Estimated by a model fitted to DFT

According to ML-estimated HSE06, the Al_Zr-K_Zr pair in monoclinic ZrO2 (remark: shallow levels aren't counted) has a (-2/-4) level measured from the valence band maximum of 2.39 eV.

According to ML-predicted HSE06, a complex of titanium at a boron site and yttrium in place of one boron atom in cubic BN (remark: shallow levels aren't counted) has a E(0/-1) − E_VBM of 4.95 eV.

According to ML-predicted HSE06, Sn on the Al sublattice paired with Ti at a site normally held by Al at nearest-neighbour distance in α-Al2O3 (remark: shallow levels aren't counted) has an energy of the +1/0 transition above the valence band top of 5.48 eV.

At the ML-predicted HSE06 level, W on the Sc sublattice next to interstitial F in bixbyite Sc2O3 (remark: shallow levels aren't counted) shows a +2/+1 charge-state transition energy above the VBM of 2.56 eV.

According to ML-estimated HSE06, the Co_i defect and the H_i defect side by side in anatase TiO2 in I41/amd (remark: shallow levels aren't counted) has a thermodynamic +4/+3 level above the valence band of 1.42 eV.

At the ML-predicted HSE06 level, F replacing an O atom next to Nb on the Hf site in polar orthorhombic HfO2 (remark: shallow levels aren't counted) shows a transition level above valence band (+1/0) of 4.27 eV.

At the surrogate HSE06 level, a complex of a C_Si substitution and a Li atom at an interstitial site in SiGe, ordered as zinc blende (the real alloy is random) (remark: shallow levels aren't counted) shows a transition level for +1/-1 relative to the VBM of 1.09 eV.

According to surrogate HSE06, the nearest-neighbour configuration of the Si vacancy and Hf substituting for Si in β-Si3N4 (remark: shallow levels aren't counted) has a transition level for -1/-2 relative to the VBM of 1.83 eV.

At the ML-predicted HSE06 level, one S atom in place of a host O atom immediately neighbouring the Zn vacancy in InGaZnO4 in P2/m (an ordered alloy) (remark: shallow levels aren't counted) shows a 0/-2 level, VBM-referenced of 2.27 eV.

According to estimated HSE06, the Sb_Zr-Y_Zr pair in Hf0.5Zr0.5O2 in hafnia's polar orthorhombic form, with Hf and Zr in alternate (001) planes (remark: shallow levels aren't counted) has a location of ε(-2/-3) above the valence band edge of 5.44 eV.

At the estimated HSE06 level, a complex of substitutional Nb on the Ga site and Sn occupying one Ga site at nearest-neighbour separation in wurtzite GaN (remark: shallow levels aren't counted) shows a ε(+3/+2) above the valence band maximum of 1.61 eV.

According to ML-HSE06, interstitial F paired with Mg occupying one C site at nearest-neighbour distance in diamond (remark: shallow levels aren't counted) has an energy of the 0/-1 transition above the valence band top of 1.85 eV.

According to estimated HSE06, a nearest-neighbor pair of a Co_i interstitial and Pt replacing a Si atom in silicon (remark: shallow levels aren't counted) has a +1/0 level relative to the VBM of 0.48 eV.

At the ML-HSE06 level, Mn on Ga's site next to P on As's site in zinc-blende GaAs (remark: shallow levels aren't counted) shows a ε(0/-1) − E_V of 0.4 eV.

According to surrogate HSE06, substitutional Ag on the Ga sublattice next to Ge on the Ga site in beta-Ga2O3 in C2/m (remark: shallow levels aren't counted) has a +1/0 level, VBM-referenced of 1.15 eV.

At the estimated HSE06 level, a nearest-neighbor pair of Ta substituting for Ti and Si substituting for O in tetragonal SrTiO3 in I4/mcm (remark: shallow levels aren't counted) shows a +7/+5 ionization level above the VBM of 1.69 eV.

According to ML-HSE06, a complex of Cu on the Ge site and a N atom occupying an O site in quartz-type GeO2 (remark: shallow levels aren't counted) has a -2/-3 thermodynamic level (from VBM) of 4.83 eV.

At the estimated HSE06 level, the Zn_Si substitutional defect and the Cu interstitial on neighbouring sites in α-quartz SiO2 (remark: shallow levels aren't counted) shows a ε(-1/-3) referenced to the valence band edge of 7.46 eV.

According to ML-estimated HSE06, S on the C site beside P on the Si site in 3C-SiC (remark: shallow levels aren't counted) has a ε(+3/+2) referenced to the valence band edge of 1.56 eV.

According to surrogate HSE06, W at a site normally held by Zn immediately neighbouring an interstitial Zn atom in zinc-blende ZnSe (remark: shallow levels aren't counted) has a ε(+2/+1) − E_V of 1.4 eV.

At the estimated HSE06 level, P on O's site next to Zn on Ce's site in ceria (CeO2) (remark: shallow levels aren't counted) shows a transition level above valence band (-1/-3) of 2.54 eV.

At the ML-hybrid DFT (HSE06) level, a complex of interstitial vanadium and a fluorine substitutional on oxygen in magnesium oxide in No. 225 (remark: shallow levels aren't counted) shows a (+4/+3) defect level above the top of the valence band of 1.86 eV.

According to ML-predicted HSE06, the Ge_Ca-S_F pair in α-CaF2 (remark: shallow levels aren't counted) has a E(+6/+5) − E_VBM of 0.09 eV.

At the ML-predicted HSE06 level, the Cu_Zn-Hf_Zn complex in wurtzite ZnO (remark: shallow levels aren't counted) shows a ε(+2/+1) referenced to the valence band edge of 1.87 eV.